Approximate values from a learned model for materials that may not exist:

When Y2Pb2Cl5F5 in C2/c is calculated with ML-r2SCAN meta-GGA, the hole mass is 2.5 m_e.
When RuSiO4 in Pmma is calculated with ML-r²SCAN+U, the hole mass is 2.5 m_e.
When Tl3Mn2SnF9 in P-3m1 is calculated with ML-r²SCAN+U, the hole mass is 6 m_e.
We ran ML-r²SCAN+U on MgSc2O4 in P4_122 and found that its hole mass is 4 m_e.
When Rb2CuPd2S4 in Fmmm is calculated with ML-r²SCAN+rVV10, the hole mass is 2.7 m_e.
We ran ML-r²SCAN+rVV10 on K3TaBr2Cl6 in P-1 and found that its hole mass is 3 m_e.
When InSc2BO6 in I-42d is calculated with ML-r2SCAN meta-GGA, the hole mass is 4 m_e.
We ran ML-HSE06 with spin-orbit coupling where it matters, averaged at 300 K, over all directions on BeGaPSe in R3m and found that its mean hole mass in HSE06 is 0.4 mₑ.
We ran ML-r2SCAN meta-GGA on In4Ag2TeSe3S5 in C2 and found that its hole mass is 1.3 m_e.
We ran ML-r²SCAN+rVV10 on Y2GeBr2 in R-3m and found that its hole mass is 1.1 m_e.
When BaGaScTe2Se in Cmcm is calculated with ML-r²SCAN+rVV10, the hole mass is 0.4 m_e.
We ran ML-r²SCAN+rVV10 on Zn2GeF8 in C2/m and found that its hole mass is 3.2 m_e.
When CrCo2CuF12 in P21/c is calculated with ML-r²SCAN+U, the hole mass is 14 m_e.
We ran ML-r2SCAN meta-GGA on Zn2InGaO5 in Cm and found that its hole mass is 2.3 m_e.
We ran ML-r²SCAN+rVV10 on Rb2LiInBi2 in Ibam and found that its hole mass is 0.6 m_e.
We ran ML-r²SCAN+U on SnW2O6 in P4_2/mnm and found that its hole mass is 2.2 m_e.
When CaZnS2 in Pmn2_1 is calculated with ML-r²SCAN+rVV10, the hole mass is 1.1 m_e.
We ran ML-r2SCAN meta-GGA on Fr4CdPu3O12 in Im-3m and found that its hole mass is 2.7 m_e.
When C18H13Ge3O3 in P-1 is calculated with ML-r²SCAN+rVV10, the hole mass is 7 m_e.
We ran ML-r²SCAN+U on CdV2(P2O7)2 in R-3c and found that its hole mass is 8 m_e.
We ran ML-r2SCAN meta-GGA on Fr3TiF7 in P4/mbm and found that its hole mass is 3 m_e.
We ran ML-r²SCAN+rVV10 on Cd4(BH4)I7 in Cm and found that its hole mass is 2.0 m_e.
When Ba2Sr4Rh3Cl3O9 in R3c is calculated with ML-r²SCAN+rVV10, the hole mass is 8 m_e.
We ran ML-r2SCAN meta-GGA on Zn2As2O7 in P2_1/c and found that its hole mass is 2.5 m_e.